Estimated by a model fitted to DFT

[ML-estimated r2SCAN+rVV10] NaCl-type NdTe(100)/bct In(110) interface: ideal work of separation (W_sep) = 0.95 J m-2
[ML-estimated r2SCAN+rVV10] cubic BaF2(111)/pyroxene-type BiGaO3(001) interface: ideal work of separation (W_sep) = 0.63 J m-2